Machine-learning estimates, not calculations

## silicon, nearest-neighbor pair of interstitial Li and interstitial F
ML-HSE06 results
equilibrium binding energy at mid-gap: 0.42 eV

## β-Ga2O3, Ga at an interstitial site and an extra Cu atom between lattice sites on neighbouring sites
ML-HSE06 results
binding energy associated with Cu_i(-1) + Ga_i(+1) → Cu_i–Ga_i(0): 1.17 eV

## alpha-Al2O3 (R-3c), complex of one La atom in place of a host Al atom and a single K interstitial at nearest-neighbour separation
ML-predicted HSE06 results
pair binding energy at total charge +3: -0.23 eV

## monoclinic HfO2 (P21/c), Te at an O site next to a C_i interstitial
ML-predicted HSE06 results
pair binding energy (Te_O(0) + C_i(-3) → Te_O–C_i(-3)): 0.93 eV

## Hf0.5Zr0.5O2 in hafnia's polar orthorhombic form, with Hf and Zr in alternate (001) planes, Mg_Zr-V_O pair
ML-estimated HSE06 results
defect-pair binding energy for Mg_Zr(-2) + v_O(-2) → Mg_Zr–v_O(-4): -0.47 eV

## SiGe, ordered as zinc blende (the real alloy is random), S on Ge's site next to interstitial Co
ML-estimated HSE06 results
binding energy of the +2 complex: 0.02 eV

## wurtzite GaN, nearest-neighbour pair of substitutional As on the N site and Si substituting for N
ML-estimated HSE06 results
binding energy of the complex formed via As_N(+1) + Si_N(+1) → As_N–Si_N(+2): 1.33 eV

## α-quartz SiO2, complex of a single O vacancy and the Ca-on-Si substitution at nearest-neighbour separation
ML-predicted HSE06 results
complex binding energy, Ca_Si(-1) + v_O(+2) → Ca_Si–v_O(+1): 5.05 eV

## m-ZrO2, complex formed by a vanadium interstitial defect and gallium incorporated on the oxygen sublattice
ML-predicted HSE06 results
binding energy (positive if they attract) (Ga_O(+3) + vanadium_i(+2) → Ga_O–vanadium_i(+5)): -0.58 eV

## 4H-SiC (P63mc), Re on Si's site next to a vacancy of Si
ML-estimated HSE06 results
pair binding energy at total charge -3: 1.49 eV

## β-Si3N4, substitutional Zr on the Si site and an interstitial Cr atom side by side
estimated HSE06 results
charge-conserving binding energy for Zr_Si(-1) + Cr_i(-1) → Zr_Si–Cr_i(-2): 1.23 eV

## diamond, Be_C-Fe_i pair
ML-estimated HSE06 results
binding energy (positive if they attract) (Be_C(-2) + Fe_i(+1) → Be_C–Fe_i(-1)): 3.56 eV

## orthorhombic Si2N2O, Zn at a Si site paired with a Si interstitial
ML-HSE06 results
equilibrium binding energy at the conduction band's bottom: -1.49 eV

## rutile SnO2, C at a site normally held by Sn adjacent to an interstitial Li atom
estimated HSE06 results
defect-pair binding energy for C_Sn(0) + Li_i(+1) → C_Sn–Li_i(+1): 0.88 eV

## anatase (TiO2), Re-on-Ti substitution and the Mg_Ti substitutional defect on neighbouring sites
surrogate HSE06 results
equilibrium binding energy at the host's own trapped hole's level: -0.11 eV

## zinc-blende CdTe, oxygen substituting for tellurium paired with tin replacing a cadmium atom
estimated HSE06 results
binding energy (positive if they attract) (Fermi level at the valence band's top): 0.14 eV

## In0.5Ga0.5As, with In and Ga in alternate (001) planes (the real alloy is mostly random), one Hf atom in place of a host In atom paired with Ca on the In sublattice at nearest-neighbour distance
ML-HSE06 results
binding energy of the complex formed via Ca_In(-1) + Hf_In(+1) → Ca_In–Hf_In(0): 0.28 eV

## bixbyite In2O3, nearest-neighbour pair of P on the O sublattice and the Ca-on-In substitution
ML-HSE06 results
binding energy (attraction positive) for Ca_In(-1) + P_O(+5) → Ca_In–P_O(+4): 2.54 eV